Estimated by a model fitted to DFT

We ran surrogate r2SCAN+rVV10 on hexagonal Tc(10-10)/tetragonal CaWO4(101) (remark: this method failed a lab check: work of separation) and found that its separation work is 0.88 J/m².

We ran surrogate r2SCAN+rVV10 on orthorhombic Ni3B(010)/cubic YbPd(110) and found that its separation work is 3.04 J/m².

We ran surrogate r2SCAN+rVV10 on hexagonal NbB2(0001)/cubic Ta(111) and found that its separation work is 4.98 J/m².

We ran surrogate r2SCAN+rVV10 on I41/amd ThCl4(100) on P63/mmc WSe2(0001) and found that its separation work is 0.17 J/m².

When orthorhombic NiB(010)/orthorhombic V2B3(111) is calculated with surrogate r2SCAN+rVV10, the separation work is 3.48 J/m².

When orthorhombic BaCu2Se2(001)/orthorhombic Cu2ZnSiS4(110) is calculated with surrogate r2SCAN+rVV10, the separation work is 0.79 J/m².

We ran surrogate r2SCAN+rVV10 on cubic FeRh(100)/tetragonal TaRu(101) and found that its separation work is 4.11 J/m².

When Pm-3m SrTiO3(100) on Fm-3m LaN(100) is calculated with surrogate r2SCAN+rVV10, the separation work is 3.36 J/m².